ML-HSE06 predicts that the (012) surface of Ca5Sn2As6 [P2/m] (from the bulk band edges) has an ionization potential of 3.77 eV.
ML-r2SCAN+rVV10 gives the silver (111)/zircon-structured yttrium phosphate (100) interface (remark: this method failed a lab check) an ideal work of separation (W_sep) of 0.62 J/m2.
ML-r2SCAN+rVV10 with HSE06 band edges gives a β-Co (100)/orthorhombic AlGaN₂ (010) [wurtzite (10-10)] Schottky contact, coincidence cell 3 (remark: this method failed a lab check) an n-type barrier height of 2.16 eV.
an ML model of a dielectric-dependent hybrid with spin–orbit coupling gives an YIn₀.₇₅Al₀.₂₅O₃/lanthanum aluminate heterostructure on AgTaO₃(001) (remark: this method failed a lab check) a CBO (LaAlO₃ − YAl₀.₂₅In₀.₇₅O₃) of 0.04 eV.
ML-HSE06 with spin–orbit coupling gives AlAs0.375Sb0.625/In0.5625Al0.4375As on GaSb(001) (remark: this method failed a lab check) a CBO (In₀.₅₆₂₅Al₀.₄₃₇₅As − AlAs₀.₃₇₅Sb₀.₆₂₅) of -0.61 eV.
ML-r2SCAN gives Ge1 Os2 Pt1 [Fm3̄m, cubic] a shear modulus G of 68 GPa.
ML-HSE06 with spin–orbit coupling gives an AlP₀.₁₂₅As₀.₈₇₅/Ga₀.₉₃₇₅Al₀.₀₆₂₅As heterostructure on InAs(001) (remark: this method failed a lab check) a CBO (Al₀.₀₆₂₅Ga₀.₉₃₇₅As − AlAs₀.₈₇₅P₀.₁₂₅) of -0.40 eV.
an ML model of the study of adsorption in HSE06+D4 (starting from r2SCAN's structures) predicts that the (221) facet of perovskite-type TbRh₃B has a hydrogen adsorption energy E_ads at the HSE06-D4 level of -1.18 eV.